Machine-learning estimates, not calculations

estimated r2SCAN+rVV10 run on Pnma PtGe(101) on Cmcm YGe(010) finished: ideal work of separation = 2.52 J/m2
estimated r2SCAN+rVV10 run on tetragonal RuO2(100) on rhombohedral BiAlO3(11-20) (remark: this method failed a lab check: work of separation) finished: ideal work of separation = 2.63 J/m2
estimated r2SCAN+rVV10 run on hexagonal ZrB2(11-20) on orthorhombic CuSe2(010) finished: ideal work of separation = 1.98 J/m2
estimated r2SCAN+rVV10 run on tetragonal Ir3Si(101) on cubic Ni(100) finished: ideal work of separation = 4.61 J/m2
estimated r2SCAN+rVV10 run on rutile-type MgF2(101) with a Ce(111) overlayer (remark: this method failed a lab check: a work of adhesion's change between two substrates) finished: ideal work of separation = 0.84 J/m2
estimated r2SCAN+rVV10 run on tetragonal Ca4As2O(001) on orthorhombic BaAu2P4(001) finished: ideal work of separation = 1.01 J/m2
estimated r2SCAN+rVV10 run on hexagonal TiB2(10-11) on cubic CrN(100) (remark: this method failed a lab check: work of separation) finished: ideal work of separation = 2.46 J/m2
estimated r2SCAN+rVV10 run on I4/mmm Gd2BiO2(001) on P42/nmc HfO2(001) (remark: this method failed a lab check: work of separation) finished: ideal work of separation = 1.93 J/m2
estimated r2SCAN+rVV10 run on SiC(110) (zinc blende type) with a Mg(0001) overlayer (remark: this method failed its lab check) finished: ideal work of separation = 2.2 J/m2
estimated r2SCAN+rVV10 run on tetragonal Th2N2Te(103) on cubic ZnTe(110) finished: ideal work of separation = 0.67 J/m2
estimated r2SCAN+rVV10 run on cubic ZrIr3(111) on cubic Nb(110) finished: ideal work of separation = 5.14 J/m2
estimated r2SCAN+rVV10 run on cubic Cu3Au(111) on cubic TiTc(100) finished: ideal work of separation = 3.39 J/m2
estimated r2SCAN+rVV10 run on R-3m GaGeTe(0001) on Pmmm KAuO2(001) finished: ideal work of separation = 0.19 J/m2
estimated r2SCAN+rVV10 run on X2 oxyorthosilicate-type Y2SiO5(−111) with a CoAl(110) overlayer (remark: this method failed a lab check: a work of adhesion's change between two substrates) finished: ideal work of separation = 1.12 J/m2
estimated r2SCAN+rVV10 run on orthorhombic W2C(101) on cubic Na(111) finished: ideal work of separation = 1.59 J/m2
estimated r2SCAN+rVV10 run on hexagonal Ti3SiC2(10-12) on hexagonal Cd(10-10) finished: ideal work of separation = 1.9 J/m2
estimated r2SCAN+rVV10 run on P4/nmm SnO(001) on Pnma LaFeO3(100) finished: ideal work of separation = 0.48 J/m2
estimated r2SCAN+rVV10 run on tetragonal Fe2B(001) on orthorhombic Ba2ZnSb2(010) (remark: this method failed a lab check: work of separation) finished: ideal work of separation = 1.45 J/m2
estimated r2SCAN+rVV10 run on orthorhombic CoB(110) on orthorhombic CuSbS2(001) (remark: this method failed a lab check: work of separation) finished: ideal work of separation = 2.19 J/m2
estimated r2SCAN+rVV10 run on cubic Nb(100) on cubic NaBr(110) (remark: this method failed a lab check: work of separation) finished: ideal work of separation = 0.68 J/m2
estimated r2SCAN+rVV10 run on Im-3m K(100) on I41/amd YSi2(001) finished: ideal work of separation = 1.1 J/m2
estimated r2SCAN+rVV10 run on cubic LaCd(110) on cubic NdS(100) finished: ideal work of separation = 1.13 J/m2
estimated r2SCAN+rVV10 run on hexagonal Ti5Si3(10-10) on cubic K3OI(100) (remark: this method failed a lab check: work of separation) finished: ideal work of separation = 1.82 J/m2
estimated r2SCAN+rVV10 run on orthorhombic W2C(111) on tetragonal NbRu(101) finished: ideal work of separation = 4.79 J/m2